At the ML-r2SCAN+rVV10 and r2SCAN level, Na$_{7}$Hg$_{7}$PtBr$_{23}$ (P1, #1) shows an unsigned hydrostatic piezo coefficient d$_{h}$ of 3.80 pC/N.
According to ML-DFT (r2SCAN), AgCu$_{2}$TaSe$_{4}$ (Pna2$_{1}$, #33) has an unsigned hydrostatic piezo coefficient d$_{h}$ of 0.68 pC/N.
According to ML-r2SCAN+rVV10 and r2SCAN, SrCaMgSbAs (Cmc2$_{1}$, #36) has an unsigned hydrostatic piezo coefficient d$_{h}$ of 2.12 pC/N.
According to ML-DFT (r2SCAN), Mg2TaN3 (Cmc21) has an unsigned hydrostatic piezo coefficient d$_{h}$ of 10.08 pC/N.
According to ML-r2SCAN+rVV10 and r2SCAN, Th$_{3}$Ni$_{3}$Bi$_{4}$ (I$\bar{4}$3d, #220) has an unsigned hydrostatic piezo coefficient d$_{h}$ of 0.00 pC/N.
At the ML-DFT (r2SCAN) level, Ba$_{3}$Ca$_{2}$H$_{3}$O$_{3}$F$_{7}$ (P2$_{1}$2$_{1}$2$_{1}$, #19) shows an unsigned hydrostatic piezo coefficient d$_{h}$ of 0.00 pC/N.
At the ML-r2SCAN+rVV10 and r2SCAN level, In2SbP (I-42d) shows an unsigned hydrostatic piezo coefficient d$_{h}$ of 0.01 pC/N.
According to ML-DFT (r2SCAN), BeZrP$_{2}$ (P3m1, #156) has an unsigned hydrostatic piezo coefficient d$_{h}$ of 1.09 pC/N.
At the ML-DFT (r2SCAN) level, Ag2CdSiTeSe3 (Cm) shows an unsigned hydrostatic piezo coefficient d$_{h}$ of 0.93 pC/N.
According to ML-r2SCAN+rVV10 and r2SCAN, orthorhombic Ag2HgSBr2 (No. 36) has an unsigned hydrostatic piezo coefficient d$_{h}$ of 2.69 pC/N.
At the ML-DFT (r2SCAN) level, VFeAgAsS$_{4}$ (Pc, #7) shows an unsigned hydrostatic piezo coefficient d$_{h}$ of 2.30 pC/N.
According to ML-r2SCAN+U and HSE06, Sr$_{2}$FePO$_{6}$ (R3, #146) has an unsigned hydrostatic piezo coefficient d$_{h}$ of 7.23 pC/N.
At the ML-r2SCAN+rVV10 and r2SCAN level, gallium sesquitelluride (Cc, #9) shows an unsigned hydrostatic piezo coefficient d$_{h}$ of 2.43 pC/N.
According to ML-r2SCAN+U and HSE06, NiFeAs$_{4}$O$_{8}$ (P$\bar{4}$b2, #117) has an unsigned hydrostatic piezo coefficient d$_{h}$ of 0.73 pC/N.
According to ML-DFT (r2SCAN), MgCd2BeS4 (I-4) has an unsigned hydrostatic piezo coefficient d$_{h}$ of 0.01 pC/N.
At the ML-r2SCAN+U and HSE06 level, AlCrRuO$_{6}$ (P4$_{2}$nm, #102) shows an unsigned hydrostatic piezo coefficient d$_{h}$ of 0.41 pC/N.
At the ML-r2SCAN+rVV10 and r2SCAN level, MgBe$_{4}$Te$_{5}$ (P3m1, #156) shows an unsigned hydrostatic piezo coefficient d$_{h}$ of 0.46 pC/N.
At the ML-DFT (r2SCAN) level, Ir12SiO20 (I23) shows an unsigned hydrostatic piezo coefficient d$_{h}$ of 0.00 pC/N.
At the ML-DFT (r2SCAN) level, AgCo$_{2}$PS$_{4}$ (C2, #5) shows an unsigned hydrostatic piezo coefficient d$_{h}$ of 1.14 pC/N.
At the ML-DFT (r2SCAN) level, AgTl2PS4 (Pmn21) shows an unsigned hydrostatic piezo coefficient d$_{h}$ of 5.29 pC/N.
According to ML-DFT (r2SCAN), ordered Cd$_{0.5}$Hg$_{0.5}$S (P$\bar{4}$m2, #115) has an unsigned hydrostatic piezo coefficient d$_{h}$ of 0.00 pC/N.
At the ML-r2SCAN+rVV10 and r2SCAN level, MnBeSn$_{2}$As$_{4}$ (I$\bar{4}$, #82) shows an unsigned hydrostatic piezo coefficient d$_{h}$ of 0.04 pC/N.
According to ML-r2SCAN+rVV10 and r2SCAN, AgGa$_{3}$P$_{2}$S$_{2}$ (P$\bar{4}$m2, #115) has an unsigned hydrostatic piezo coefficient d$_{h}$ of 0.05 pC/N.
At the ML-r2SCAN+rVV10 and r2SCAN level, YScFe4Se8 (P-6m2) shows an unsigned hydrostatic piezo coefficient d$_{h}$ of 0.35 pC/N.